# Surrogate-model predictions for possibly hypothetical materials (not simulated directly)

Q: What does ML-r2SCAN+rVV10 give for a ZrSi2(010)/FeB(210) stack?
A: The contact potential is -0.91 eV.

Task: estimate the ML-r2SCAN+rVV10 result for a NbAs2(20-1)/AcH2(111) stack.
Answer: contact potential 2.74 eV

Q: What does ML-r2SCAN+rVV10 give for P4/mmm FePt(001) on Pnma Ni2Ge(101)?
A: The contact potential is -0.36 eV.

Q: What does ML-r2SCAN+rVV10 give for a TiAl(101)/Ti5Si4(100) stack?
A: The contact potential is 0.42 eV.

Q: What does ML-r2SCAN+rVV10 give for a Zr5Te4(110)/Fe(110) stack?
A: The contact potential is -1.40 eV.

Q: What does ML-r2SCAN+rVV10 give for an Ag(111)/ZrSiS(001) stack?
A: The contact potential is -0.29 eV.

Task: estimate the ML-r2SCAN+rVV10 result for I4/mcm CuAl2(101) on P6222 NbGe2(10-10).
Answer: contact potential 0.75 eV

Q: What does ML-r2SCAN+rVV10 give for a hexagonal YSi2(10-11)/Mo5Ge3(100) stack?
A: The contact potential is -0.08 eV.